Machine-learning estimates for real and hypothetical materials

According to ML-r²SCAN+rVV10, triclinic C14H20CoN18Se2 (P-1) has a single-crystal elastic constant C11 of 27 GPa.
According to ML-r²SCAN, tetragonal CaIrTaF (P4/nmm) has a single-crystal elastic constant C11 of 227 GPa.
According to ML-r²SCAN, tetragonal Sr3Al4Ni6Ge6Ir3 (P4/nmm) has a single-crystal elastic constant C11 of 207 GPa.
According to ML-r²SCAN, monoclinic Zr4NaSi4 (C2/m) has a single-crystal elastic constant C11 of 217 GPa.